Values estimated by a neural network for real and hypothetical materials

Formula, Symmetry, System, Functional, Remark, Result
In0.375Ga0.625As0.4375P0.5625/Hg0.125Zn0.875S0.6875Se0.3125 on GaAs(001), -, -, ML-HSE06 with spin–orbit coupling, this method failed a lab check, hole barrier from the first layer into the second 0.82 eV
In0.8125Al0.125Ga0.0625As/In0.5625Ga0.4375As0.875Sb0.125 on GaSb(001), -, -, ML-HSE06 with spin–orbit coupling, this method failed a lab check, electron barrier from the first layer into the second -0.08 eV
amorphous As₀.₅₇Sb₀.₃₄Te₀.₀₉, -, -, ML-r2SCAN+D3, a learned potential made the glass, formation energy 0.05 eV/atom
Ba0.5Pb0.5TiO3/Ba0.5Pb0.5Hf0.25Sn0.75O3 on Ba0.5Pb0.5Hf0.25Sn0.75O3(001), -, -, an ML model of a dielectric-dependent hybrid with spin–orbit coupling, this method failed a lab check, electron barrier from the first layer into the second 1.07 eV
junction between In₀.₃₇₅Al₀.₆₂₅As₀.₇₅Sb₀.₂₅ and InₓGa₁₋ₓAs (x = 0.75) on a (001) GaAs substrate, -, -, ML-HSE06 with spin–orbit coupling, this method failed a lab check, hole barrier from the first layer into the second 0.01 eV
gamma-Mg₂GeO₄(310) surface, -, -, ML-DFT-r2SCAN, -, ionization energy 7.00 eV
Be₆Sn₂Zn, P3̄m1, -, ML-DFT-r2SCAN, -, bulk modulus 86 GPa
"amorphous silicon aluminum oxynitride (Al/(Si+Al) = 0.37, N/(N+O) = 0.39)", -, -, ML-r2SCAN+rVV10, a learned potential made the glass, density 2.86 g/cm³
IrGaNi₆, P4/nmm, -, ML-DFT-r2SCAN, -, bulk modulus 222 GPa
Nb₃₆SnSr₅O₉₆, Pm, "neutral oxygen vacancy defect, oxygen chemical potential at its upper limit", ML-DFT-r2SCAN, -, defect formation energy 3.18 eV
ZnNi₂Fe(102) surface, P4/mmm, -, ML-DFT-r2SCAN, -, work function 4.83 eV
Cr₃₁K₉Te₃₀, Pm, -, ML-r2SCAN+rVV10, -, mean linear thermal expansion at 300 K 19.6 ppm/K
MnCoYO₅, P6̄2m, -, ML-r2SCAN+U+rVV10 and HSE06, -, static permittivity 13.4
Ti₃Si₉Pt₄W₂, Cmmm, -, ML-DFT-r2SCAN, -, bulk modulus 194 GPa
junction between Ge₁₋ₓSnₓ (x = 0.09375) and Ge₁₋ₓSnₓ (x = 0.125) on a (001) Si₀.₇₅Ge₀.₂₅ substrate, -, -, ML-HSE06 with spin–orbit coupling, this method failed a lab check, electron barrier from the first layer into the second -0.06 eV
Cs₂SbF₅, P2₁/c, -, ML-DFT-r2SCAN, -, hole mass 13.4 m_e
SnAgY₂, P4/mmm, -, ML-DFT-r2SCAN, -, energy of formation -0.57 eV/atom
amorphous Ga42Mg32Al26 oxide, -, -, ML-DFT-r2SCAN, a learned potential made the glass, formation energy -2.64 eV/atom
Ir(001) deposited on MgTiO₃(101̄4) (ilmenite type), -, -, ML-r2SCAN+rVV10 with HSE06 band edges, -, electron barrier 1.66 eV
CdSbAsO6, Cmc21, -, ML-DFT-r2SCAN, -, mean linear thermal expansion at 300 K 6.1 ppm/K
R-3m Cs2O(10-14) on Pnma Sb2S3(100), -, -, ML-r2SCAN+rVV10, this method failed a lab check, work of separation 0.51 J/m²
Sn₂Sr₃O₇, Cmcm, -, ML-G0W0 with spin-orbit coupling, -, estimated band gap 4.79 eV
MnOCl₂, P2₁/c, -, ML-r2SCAN+U, without LO-TO splitting, top optical phonon 1076 cm-1
AlRhSc(101̄1) surface, P6̄2m, -, ML-DFT-r2SCAN, -, surface energy 1.66 J/m2